Machine-learning estimates, not calculations

{"compound": "monoclinic HfO2", "space_group": "P21/c", "system": "titanium atom occupying a hafnium site paired with interstitial chromium", "method": "estimated HSE06", "energy released by the reaction Ti_Hf(0) + Cr_i(+3) → Ti_Hf–Cr_i(+3) [eV]": 0.45}
{"compound": "Hf0.5Zr0.5O2 in hafnia's polar orthorhombic form, with Hf and Zr in alternate (001) planes", "system": "Al at a Zr site next to Sr in place of one Hf atom", "method": "surrogate HSE06", "remark": "shallow levels aren't counted", "transition level below conduction band (0/-1) [eV]": 4.52}
{"compound": "diamond cubic Si", "space_group": "Fd-3m", "system": "Ag_Si-S_Si complex", "method": "ML-HSE06", "remark": "shallow levels aren't counted", "charge transition level (+1/0) below the conduction band minimum [eV]": 0.73}
{"compound": "4H-SiC", "space_group": "P63mc", "system": "Bi at a C site paired with N substituting for C", "method": "estimated HSE06", "remark": "shallow levels aren't counted", "+2/0 level, VBM-referenced [eV]": 2.14}
{"compound": "monoclinic ZrO2", "space_group": "P21/c", "system": "nearest-neighbor pair of In replacing a Zr atom and a Hf atom occupying a Zr site", "method": "ML-predicted HSE06", "remark": "shallow levels aren't counted", "ε(0/-1) above the valence band maximum [eV]": 0.57}
{"compound": "β-Ga2O3", "system": "nearest-neighbor pair of calcium on the gallium site and a B_Ga substitution", "method": "ML-estimated HSE06", "remark": "shallow levels aren't counted", "thermodynamic 0/-1 level above the valence band [eV]": 1.26}
{"compound": "α-Al2O3", "system": "Mo_Al-Na_Al pair", "method": "ML-HSE06", "binding energy of the -1 complex [eV]": 1.15}
{"compound": "ZB GaAs", "system": "nearest-neighbour configuration of one Te atom in place of a host As atom and a single P atom replacing Ga", "method": "surrogate HSE06", "binding energy (Fermi level at the valence band's top) [eV]": -0.96}